This document contains no calculations or measurements, only machine-learned estimates of what each named method would give. Some random noise has been added.

The value we adopt for the ML-r2SCAN dopant segregation energy (best interface site relative to the semiconductor interior, negative if the interface is preferred) of a single Mn interstitial placed at the V3Sn-on-Si(111) interface (remark: an idealized interface) is -2.1 eV.
Evaluating the pair stabilization energy (energy saved by combining two neutral defects into a neutral complex) for the first-neighbour pair formed by the Fe_i defect and the Co interstitial in HfSiO4 with ML-HSE06 gives 0.4 eV.
Turning to Bi2O3(-101) (bismite structure) covered first with C impurities at 1.2e15 cm⁻² and then with Ni(111) (remark: not checked against measurements), the ML-r2SCAN work of separation after relaxation amounts to 0.6 J/m2.
Going by ML-HSE06, the binding energy for the nearest-neighbour pair of Cl on the S sublattice and substitutional Pd on the Zn site in zinc-blende ZnS (remark: all defects neutral) should be 1.33 eV.
The ML-r2SCAN interfacial work of separation for an interface holding H impurities at 1.3e15 cm⁻² between Ta(110) and Mn5Si3-type Ti5Si3(10-10) (remark: not checked against measurements) is about 3.10 J/m2.
Note on a film of Ir(111) on rutile-type OsO2(110) with 6.6 atoms of B per square nanometre at the interface (remark: this method has passed no lab check, and failed one on pairs that react): relaxed separation work (lower of the values for leaving the impurity on the film or on the substrate) with ML-r2SCAN+rVV10 is about 3.6 J/m².
The entry for the interface between Sn(100) and Si3N4(0001) (β-silicon nitride structure) containing 5.3e14 atoms/cm² of C (remark: not checked against measurements) records the ML-r2SCAN relaxed adhesion energy (work per area to split the interface, minimized over which surface keeps the impurity) as 0.6 J/m².
[ML-r2SCAN] The segregation energy (best interface site versus semiconductor bulk, negative values favour pile-up) for interstitial Hf at the plane of contact between Li and Si(111) (remark: an idealized interface) is -0.1 eV.
